Estimates for ideal, clean interfaces

Q: What does ML-predicted r2SCAN+rVV10 give for a film of Pnnm PtGe2(010) on I4/mmm SnF4(001) (remark: this method failed a lab check: work of separation)?
A: The ideal work of separation (W_sep) is 0.34 J/m2.

Task: estimate the ML-predicted r2SCAN+rVV10 result for a film of Im-3m Cr(100) on F-43m InSb(100) (remark: this method failed a lab check: work of separation).
Answer: ideal work of separation (W_sep) 1.99 J/m2